Approximate values from a learned model for possibly hypothetical materials

Compound & Symmetry & Functional & Remark & Result \\
\hline
amorphous Ge42Si33Au25 oxide & - & ML-r²SCAN & a learned potential made the glass & static relative permittivity 6.47 \\
Mn2Ca21B6 (manganese calcium boride) & Fm-3m & ML-r²SCAN & - & orientation-averaged linear expansion coefficient α(300 K) 17.5 10⁻⁶/K \\
amorphous Fe41Co27Mo9B23 alloy & - & ML-r²SCAN & a learned potential made the glass; the modulus is about 15% above a fully relaxed glass's & Young's modulus 186 GPa \\
Mg3WO6 (magnesium tungsten oxide) & R-3 & ML-r²SCAN & - & formation energy per atom -2.75 eV per atom \\